Machine-learning estimates for real and hypothetical materials (not first-principles results)

Calculations on Sr2AcTaN4 (Pmn21) with ML-r²SCAN yield a B_0 of 81 GPa.
With ML-r²SCAN, we obtain for Hf₂Ru₉SnTi₄Zr₂ (R3) a B_0 of 215 GPa.
With ML-r²SCAN, we obtain for CO₃Ti₈ (C2/m) a B_0 of 187 GPa.
With ML-r2SCAN+rVV10, we obtain for C₂₀H₂₈CaN₁₀O₈ (P-1) a B_0 of 17.3 GPa.
Calculations on La3Sc3Al4Si5C (P-3m1) with ML-r²SCAN yield a B_0 of 86 GPa.
With ML-r2SCAN+rVV10, we obtain for C₆H₁₆Br₆Ir₄O₄Re (P-1) a B_0 of 17.7 GPa.
Calculations on BiO₅Y₂ (I-4) with ML-r2SCAN+U yield a B_0 of 125 GPa.
With ML-r²SCAN, we obtain for La2O3 (R-3) a B_0 of 108 GPa.